Estimates, from a fitted model

For each compound: ML-estimated thermal conductivity k [W/(m K)]; ML-estimated energy of formation [eV atom⁻¹]
calcium magnesium arsenide (Ca2MgAs2) = 2.17 -1.19
LaRuSe2O = 1.55 -1.69
lanthanum europium sulfide (La0.97Eu0.03S2) = 1.52 -2.11
ZnInAlSe4 = 2.17 -0.87
sodium silver indium selenide (Na0.7Ag0.3InSe2) = 0.78 -0.79
Li3Al2P3 = 6.6 -0.85
nickel indium gallium selenide (Ni3In1.88Ga0.12Se2) = 8.5 -0.38
Sn0.06Si2.94N3.71O0.22 = 23.6 -1.30
YRuSe2O (space group P4/nmm) = 2.09 -1.63
GdAl3Ga2O9 = 4.09 -3.14
AgCs2Br3 = 0.314 -1.58
tin manganese selenide (SnMnSe3) = 1.60 -0.59
Ga4Si3O12 = 6.8 -2.68
Ca5P4 (space group Cmce) = 2.57 -1.29
gallium tin antimonide (Ga2SnSb) = 27.0 -0.10
Y0.9Nd0.1Pd (space group Cmcm) = 24.2 -0.86
gadolinium scandium vanadium oxide (Gd0.97Sc0.03VO4) = 7.9 -3.16
aluminum telluride (AlTe) = 7.9 -0.52
chromium iron germanide (Cr2.2Fe0.8Ge) = 7.0 -0.12
holmium indium oxide (Ho3In5O12) = 6.6 -2.70
rubidium lithium tantalum fluoride (RbLi3Ta3F19) = 1.21 -3.38
AgCaBe2B2O6F = 2.32 -2.74
erbium cadmium silicide (Er2CdSi2) = 16.5 -0.68
cesium vanadium oxide (Cs5V21O23) = 3.78 -2.21